Estimates, from a fitted model

Columns: ML-estimated lattice constant a [Å]; ML-estimated bulk modulus K [GPa]; ML-estimated volume per atom [Å³]
CeCoNiO4 (I4/mmm) = 6.05, 150, 11.67
copper selenide (Cu₁₅Se₂) (R-3) = 7.4, 110, 13.04
CeCdSbO (P4/nmm) = 4.23, 68, 22.4
FeBiTeCl₄ (I-4) = 10.1, 17, 28.2
copper manganese cadmium selenide (Cu₂MnCdSe₄) (I-42m) = 5.86, 62, 22.9
Mn-Zn-Fe compound MnZnFe₂ (Fm-3m) = 5.70, 130, 12.48
titanium iron oxide (Ti₀.₇₉Fe₀.₂₁O₂) (P4₂/mnm) = 4.63, 210, 10.46
holmium aluminum arsenide (HoAlAs) (P-62m) = 4.74, 79, 21.3
Rb2NaInCl6 (Fm-3m) = 10.8, 21, 28.0
K₃O₈F (I-42m) = 6.9, 23, 16.21
Cu-Pd-Al compound Cu₂PdAl (P4/mmm) = 3.85, 140, 13.05
PdRu6Sn6 (P6/mmm) = 6.12, 170, 17.66
ErGa4Fe3O12 (R32) = 8.0, 210, 10.32
Fe-Tc compound FeTc (Pm-3m) = 2.86, 240, 12.92
Li2TiGe3O9 (P63/m) = 7.0, 90, 11.46
lithium copper sulfide (Li₆CuS₄) (P6₃mc) = 5.82, 47, 15.47
SiRuV₂ (F-43m) = 5.11, 220, 13.06
V-Cr-Co compound VCrCo (P6₃/mmc) = 4.20, 210, 12.11
Gd-In compound GdIn₂ (Fd-3m) = 6.23, 61, 25.7
cesium tin indium iodide (Cs₂Sn₀.₉In₀.₁I₅.₉₅) (Fm-3m) = 11.8, 11, 44.4
titanium indium oxide (Ti₂InO) (P6₃/mmc) = 3.32, 140, 14.50
WNiC2 (P4/nmm) = 3.11, 300, 9.57
barium lithium rhodium oxide (Ba₃LiRh₂O₉) (P6₃/mmc) = 5.66, 90, 13.83
KZnI₃F₁₂ (R3) = 10.3, 19, 16.99